Estimates from a network trained on simulations for possibly hypothetical materials.

crystal, theory, remark, formation energy [eV/atom]
amorphous 52Ta₂O₅-48Al₂O₃ (mol%), ML-DFT-r2SCAN, a learned potential made the glass, -3.01
a-Ge₂₃Si₂₁S₄₅Se₁₁, ML-r²SCAN+D3, a learned potential made the glass, -0.37
a-Sb₁₇Si₁₆Te₆₂Ga₅, ML-r²SCAN+D3, a learned potential made the glass, -0.03
amorphous 67.3La₂O₃-23SiO₂-9.7Al₂O₃ (mol%), ML-DFT-r2SCAN, a learned potential made the glass, -3.46
amorphous 75.8SiO₂-19.9Al₂O₃-4.3Sc₂O₃ (mol%), ML-DFT-r2SCAN, a learned potential made the glass, -3.01
a-Ge₁₄As₆Si₇₃Te₇, ML-r²SCAN+D3, a learned potential made the glass, -0.28
a-Te₁₃Si₁₆Se₇₁, ML-r²SCAN+D3, a learned potential made the glass, -0.15
a-As₁₆Ge₂₂S₆₂, ML-r²SCAN+D3, a learned potential made the glass, -0.20
a-Si₀.₈₉Al₀.₁₁O₁.₃₆₇N₀.₃₈₅, ML-DFT-r2SCAN, a learned potential made the glass, -2.43
amorphous Ta64Si25Sr11 oxide, ML-DFT-r2SCAN, a learned potential made the glass, -2.99
a-Ge₃₆Si₂₄Se₄₀, ML-r²SCAN+D3, a learned potential made the glass, -0.10
a-Si₀.₅₂Ta₀.₄₃Al₀.₀₅O₁.₃₀₈N₀.₅₈₈, ML-DFT-r2SCAN, a learned potential made the glass, -2.25